# Learned estimates of DFT results for materials that may not exist

Crystal, Functional, Remark, Result
MgZnO (Mg content 18.75%)/aluminum nitride heterostructure on ZnO(0001), ML-HSE06 with spin–orbit coupling, this method failed a lab check, ΔEv (Mg0.1875Zn0.8125O relative to AlN) 0.31 eV
InGaAs (In content 93.75%)/GaAsSb (Sb content 50%) heterostructure on InP(001), ML-HSE06 with spin–orbit coupling, this method failed a lab check, ΔEv (In0.9375Ga0.0625As relative to GaAs0.5Sb0.5) -0.24 eV